Rough figures, taken from calculations and perturbed at random.

For reference, the approximate HSE06 dopant segregation energy (interface minus Si bulk) for As in place of Si at the interface of GaP on Si(001) (1.69×10¹⁴ per cm²) is about -0.1 eV.
For the migration energy barrier Em parallel to the (1 0 0) plane of F diffusing interstitially in monoclinic ZrO2 (1- charge state) (remark: The lowest form's or the saddle's largest moves, in the smaller cell and then in HSE06, add up to over 0.8 Å, so HSE06's value is less sure), approximate HSE06 yields about 1.0 eV.
For the electron barrier from the substrate into the film for BiOF(001) on Gd3GaO6(110) (remark: 4f levels left out), the approximate r2SCAN+rVV10 with HSE06 band edges value is -2.06 eV.
For Zn substituting for Al or In at the In0.5Al0.5As/InP(001) interface (1.43×10¹⁴ per cm²), we find the approximate HSE06 interface segregation energy with respect to a bulk-like site in InP to be -0.18 eV.
